Predictions of a model fitted to DFT for materials that may not exist.

Ta2Cr3B4 (space group P21/c)
functional: ML-DFT (PBEsol)
K_0: 308 GPa

TaNbSi4 (space group Amm2)
functional: ML-r²SCAN+rVV10
estimated VBM–CBM gap: 0.0 eV

amorphous Zr87Te7Si6 oxide
functional: ML-r²SCAN+rVV10
remark: a learned potential made the glass
mass density ρ_m: 5.3 g/cm3

GaAs1−xSbx (x = 0.6875)–InxAl1−xP (x = 0.625) heterointerface grown on GaSb(001)
functional: ML-HSE06 with spin–orbit coupling
remark: this method failed a lab check
valence band lineup (GaAs0.3125Sb0.6875 measured from In0.625Al0.375P): 0.8 eV

CsCa2AtPtBrO12 (space group P312)
functional: ML-r2SCAN meta-GGA
CBM effective mass: 6 m0

Si0.45Sr0.39Sc0.16O1.53 glass
functional: ML-r2SCAN meta-GGA
remark: a learned potential made the glass
estimated band gap E_g including band-tail states: 4.4 eV

Pt(111) (Fm-3m)/BeO(11-20) (P63mc) stack
functional: ML-r²SCAN+rVV10
remark: this method failed a lab check
separation work: 0.9 J/m2

Ge4Pd6Sr (space group P-6m2)
functional: ML-r2SCAN meta-GGA
elastic shear modulus: 42 GPa